Estimates, from a fitted model

Columns: ML-estimated hardness [HV]; ML-estimated θ_D [K]; ML-estimated thermal conductivity [W/(m K)]; ML-estimated average volume per atom [Å³/atom]; ML-estimated modulus of compression [GPa]
GeSb3: 186, 211, 12.8, 27, 41.7
MgNi<sub>3</sub>: 311, 396, 36.3, 12.4, 133
F<sub>6</sub>Pt<sub>6</sub>Y: 342, 220, 16.5, 14.6, 135
LaNi<sub>3</sub>Sn: 488, 254, 11.6, 17.1, 104
EuS<sub>3</sub>ScZn: 303, 296, 1.47, 21, 60
Bi2Te2PbSe2: 67, 167, 0.79, 31, 44.0
Al<sub>2</sub>GeO<sub>5</sub>: 1089, 723, 8.5, 10.7, 155
Fe<sub>5</sub>Ho<sub>2</sub>S<sub>12</sub>Ti<sub>2</sub>: 354, 335, 1.34, 17.8, 77
CSe2: 113, 107, 4.44, 29, 5.8
PI<sub>3</sub>F<sub>1.5</sub>Cl<sub>4.5</sub>: 86, 114, 0.77, 31, 7.7
Cr<sub>2</sub>InTe<sub>2</sub>: 208, 189, 3.67, 24, 41.5
Cr<sub>3</sub>Ni: 711, 522, 8.7, 11.7, 203
Fe2Pb3: 209, 177, 5.4, 21, 64
Y3IN: 498, 266, 6.9, 23, 76
Ta0.92Zr0.08C0.93: 2260, 598, 38.2, 11.2, 334
MnSn: 342, 295, 8.5, 18.7, 62